compound; symmetry; case; functional; result
C8H10Br3NAs8Sn; P-1, triclinic; -; ML-r2SCAN+rVV10; hole eff. mass 3.4 m_0
Re2Ge3; Pbcn; Ge and Re on each other's sites, charge: 0; ML-r²SCAN; formation energy of a close antisite pair 3.38 eV